Estimates, from a fitted model

# ML-estimated volume per atom [Å³/atom]; ML-estimated formation enthalpy [eV/atom]; ML-estimated total thermal conductivity [W/(m K)]; ML-estimated incompressibility [gigapascals]
Sr0.99Pb0.01O2 = 13.9 -2.20 2.35 90
ZnVH7O4N2 = 9.2 -1.05 1.72 35
W3Na6C4O20 = 12.4 -2.00 1.75 47
NiV4K2O12 = 14.8 -2.28 1.98 46
Bi2SO5 = 14.9 -1.38 1.34 48
TeCl2O = 25 -0.86 0.88 13
HoH2O2F (P21/m) = 9.7 -2.66 2.07 90
Co2SeO3Cl2 = 16.5 -1.11 2.40 38
In4P4HgS = 25 -0.35 3.23 64
Re3Y7 = 26 -0.12 2.97 69
InV2Rb3O8 = 16.9 -2.35 1.71 46
La3BOCl3 = 23 -2.42 6.9 58
Nb2K3I9 = 39 -1.08 0.59 13
LaLi2K5F10 = 15.6 -3.36 1.26 37
Ru2Au9 = 16.3 0.18 24.5 180
Zn4As6N12O (I-43m, no. 217) = 13.1 -0.07 9.0 120